Machine-learning estimates, not calculations

## film of trigonal Ti6O(0001) on orthorhombic PdSi(011)
ML-r2SCAN+rVV10 results
work of separation: 3.8 J/m^2

## film of cubic CuI(100) on B3 AlSb(110)
ML-r2SCAN+rVV10 results
work of separation: 0.4 J/m^2

## film of pyrite-type PdSb2(100) on cubic KBr(100)
ML-r2SCAN+rVV10 results
remark: this method failed a lab check: work of separation
work of separation: 0.3 J/m^2

## Fm-3m MgO(100) on P-62m NaO(10-10)
ML-r2SCAN+rVV10 results
work of separation: 1 J/m^2